Rough figures, taken from calculations and perturbed at random.

The approximate r²SCAN result for the complex binding energy (energy released on pairing) for Mg_Al¹⁻ + V_N²⁺ → (Mg_Al–V_N)¹⁺ of the Mg-vacancy pair (MgAl–VN) in wurtzite aluminum nitride is about 2.0 eV.
The conduction band step from the bottom layer to the top layer that approximate r²SCAN+rVV10 with HSE06 band edges assigns to PtSe2 on Mo0.25W0.75S2 is 0.18 eV.
System: W on Hf's site next to a vacancy of Zr in HfZrO4 (Pc, an ordered alloy) (remark: some electrons of W_Hf–v_Zr(-7) may be the host's own; W_Hf–v_Zr(-7) may not be converged; a level of W_Hf–v_Zr may be missing); functional: approximate HSE06; E_CBM - E(4-/7-): 0.55 eV.
For the In-doped a-Ti₀.₃₃(Si,Ge)0.67/Si₀.₅Ge₀.₅ contact (sample 3, dopant on Ge site 4 in plane 3, with 3 Ge and 1 Si neighbors), the segregation energy with respect to a bulk site expected from approximate r²SCAN (VASP, relaxed, spin orbit: False) is -0.5 eV.
The approximate HSE06 functional places the E(0/1-) - E_VBM for the Lu-Si pair (LuHf–SiHf) in monoclinic hafnium oxide at 1.18 eV.
The value we adopt for the approximate r²SCAN GB segregation energy at the energetically preferred site of As solute in Pt at 700 K is -1.6 eV.
Evaluating the valence band step from the substrate to the film for the trigonal Ge₂As₂Te₅(0001)/cubic SrF₂(111) interface with approximate r²SCAN+rVV10 with HSE06 band edges gives 4.38 eV.
System: H as an interstitial at the interface of Si0.75Ge0.25 on Si(110) (1.19×10¹⁴ per cm²) (remark: the alloy is an ordered stand-in); functional: approximate r²SCAN; energy of an interstitial at the interface relative to the main interface site: about 0.02 eV.
Based on approximate HSE06, the complex binding energy (energy released on pairing) for Sr_La¹⁻ + V_Al¹⁺ → (Sr_La–V_Al)⁰ for the Sr-vacancy pair (SrLa–VAl) in rhombohedral lanthanum aluminate (R3̄c) (remark: the host may rearrange around Sr_La–v_Al(0); the host may rearrange around v_Al(+1)) is estimated at about 0.91 eV.
In this work, the segregation energy with respect to a bulk site for the Al-doped a-Ti₀.₆₂(Si,Ge)0.38/Si₀.₅Ge₀.₅ contact (sample 2, dopant on Ge site 4 in plane 3, with 3 Ge and 1 Si neighbors) at the approximate HSE06 (Ansatz, unrelaxed, k points: 2) level is about -0.6 eV.
The approximate HSE06 result for the energy at the Ga site in bulk In₀.₂₅Ga₀.₇₅N relative to the main interface site of Zn_Ga or Zn_In at the In₀.₂₅Ga₀.₇₅N/GaN(0001) interface (impurity sheet density 2.85×10¹⁴ cm⁻²) is about -0.03 eV.
For AlAs₁₋ₓPₓ (x = 0.0625)/AlAs₁₋ₓPₓ (x = 0.4375), coherently strained to (001)-oriented GaAs, approximate HSE06 + SOC gives the conduction band step from the first layer to the second layer as about -0.24 eV.
For the valence band step from the substrate to the film for the orthorhombic OsP₂(010)/SiO₂(101) [P4₁2₁2] interface, the approximate r²SCAN+rVV10 with HSE06 band edges value is 3.3 eV.
Our approximate r²SCAN+rVV10 with HSE06 band edges estimate of the valence band step from the top layer to the bottom layer for the GaGeTe/GeSe vdW heterojunction (remark: this method failed a lab check: barrier for holes) is about 0.33 eV.
Going by approximate HSE06, the E(2+/1+) - E_VBM for S on Si's site next to interstitial O in diamond cubic Si (Fd-3m) should be 0.6 eV.
Approximate r²SCAN predicts the relative energy when substituting for Si in the bulk-like region of Si (main interface site = 0) for a substitutional S impurity (Ge or Si site) at the Si₀.₅Ge₀.₅-on-Si(001) interface (impurity sheet density 1.69×10¹⁴ cm⁻²) (remark: the alloy is an ordered stand-in) to be 0.04 eV.
Question: For Al substituting for Ge at the interface between GaAs and the Ge(001) substrate (impurity sheet density 0.78×10¹⁴ cm⁻²), what is the E_seg (from bulk Ge) in approximate r²SCAN? Answer: -0.69 eV.
